Surrogate-model predictions for real and hypothetical materials (not calculations).

Compound; Symmetry; Method; Permittivity at 633 nm (ε2)
SrPd6Ni12; No. 194; ML-DFT (r2SCAN); 20.5
ZnSc3Ru2; No. 123; ML-DFT (r2SCAN); 15.5
Cr2In; No. 164; ML-DFT (r2SCAN); 20.2
Pd4Ag5; No. 71; ML-DFT (r2SCAN); 14.6
Sr2Mg3Si4; No. 12; ML-DFT (r2SCAN); 13.6
YCoRuB2; No. 119; ML-DFT (r2SCAN); 14.3
TaPd6Cu5; Cmmm; ML-DFT (r2SCAN); 31.6
Sr3In7Cu3Os2; No. 174; ML-DFT (r2SCAN); 18.6
Ba8Ag2In3; No. 65; ML-DFT (r2SCAN); 9.0
Y6ZnCu2; Immm; ML-DFT (r2SCAN); 16.7
Y21Al5Pt14; No. 225; ML-DFT (r2SCAN); 15.9
LaCu5P3; Cmcm; ML-DFT (r2SCAN); 16.7